At the ML-GGA-PBEsol level, Hf2Cr5Co20Ge2B6 [P3m1] shows a K<sub>0</sub> of 257 GPa. According to an ML model of a dielectric-dependent hybrid + spin-orbit coupling, NaSbO3/KTa0.75Nb0.25O3 on La0.5Bi0.5Ga0.75Sc0.25O3(001) (remark: this method failed a lab check) has a valence band offset ΔE<sub>v</sub> (positive if lower in KTa<sub>0.75</sub>Nb<sub>0.25</sub>O<sub>3</sub>) of -0.6 eV. According to ML-DD-RSH-CAM with spin-orbit coupling, In<sub>3</sub>AsTe<sub>3</sub> [Cm, #8] has a predicted energy band gap of 0.6 eV. At the ML-r2SCAN with HSE06's shift level, amorphous Ge9Te62S29 (remark: a learned potential made the glass; this method failed a lab check) shows a predicted optical gap E<sub>opt</sub> from Tauc extrapolation of 0.7 eV. At the ML-r2SCAN+rVV10 level, non-crystalline Ag–Ge–P–Te (25 at.% Ag, 36 at.% Ge, 18 at.% P and 21 at.% Te) (remark: a learned potential made the glass) shows an E of 47 GPa. At the ML-r²SCAN level, non-crystalline SiZrON (29.5 at.% Si, 6 at.% Zr, 51.6 at.% O and 12.9 at.% N) (remark: a learned potential made the glass) shows a zero-frequency dielectric constant of 6.4. According to ML-r²SCAN, SrPd4In2 [I4/mcm] has a predicted energy band gap of 0.0 eV. At the ML-r²SCAN level, Hf<sub>3</sub>PdMn [Cmcm, #63] shows a predicted energy band gap of 0.0 eV.